Task: estimate the ML-r2SCAN+rVV10 with HSE06 band edges result for the CaBr2 (100)/tetragonal BaTiO3 (100) interface.
Answer: valence-band offset (CaBr2 minus BaTiO3) 0.6 eV

Task: estimate the ML-r2SCAN+rVV10 with HSE06 band edges result for the SrGa4O7 (100)/InS (101) interface, lattice match 2.
Answer: valence-band offset (SrGa4O7 minus InS) -2.0 eV

Task: estimate the ML-r2SCAN+rVV10 with HSE06 band edges result for Pa-3 MgTe2(100) on R-3m KNdTe2(10-14) (remark: 4f levels left out).
Answer: valence-band offset (MgTe2 minus KNdTe2) -0.2 eV

Q: What does ML-r2SCAN+rVV10 with HSE06 band edges give for the ScPtSb (110)/IrO2 (110) interface?
A: The valence-band offset (ScPtSb minus IrO2) is 1.5 eV.

Q: What does ML-r2SCAN+rVV10 with HSE06 band edges give for the Bi2OS2 (001)/Mg2Sn (111) interface?
A: The valence-band offset (Bi2OS2 minus Mg2Sn) is -1.7 eV.

Task: estimate the ML-r2SCAN+rVV10 with HSE06 band edges result for the NbRuSb (110)/Ge (111) interface.
Answer: valence-band offset (NbRuSb minus Ge) -0.5 eV

Task: estimate the ML-r2SCAN+rVV10 with HSE06 band edges result for the ZnSe (110)/Pb2O3 (100) interface.
Answer: valence-band offset (ZnSe minus Pb2O3) 0.8 eV

Task: estimate the ML-r2SCAN+rVV10 with HSE06 band edges result for P-3m1 MgBr2(0001) on I4/mmm Ca4Bi2O(001).
Answer: valence-band offset (MgBr2 minus Ca4Bi2O) -4.7 eV

Q: What does ML-r2SCAN+rVV10 with HSE06 band edges give for the Sr2ZnN2 (001)/BaSnO3 (100) interface, lattice match 4?
A: The valence-band offset (Sr2ZnN2 minus BaSnO3) is 2.0 eV.

Task: estimate the ML-r2SCAN+rVV10 with HSE06 band edges result for the cubic ZrO2 (110)/ZnSnP2 (100) interface.
Answer: valence-band offset (ZrO2 minus ZnSnP2) -2.9 eV

Task: estimate the ML-r2SCAN+rVV10 with HSE06 band edges result for the CdCN2 (01-12)/Ba3In2O6 (001) interface.
Answer: valence-band offset (CdCN2 minus Ba3In2O6) 0.6 eV

Task: estimate the ML-r2SCAN+rVV10 with HSE06 band edges result for Cmcm AgCuS(100) on P21 Te2O5(001).
Answer: valence-band offset (AgCuS minus Te2O5) 2.8 eV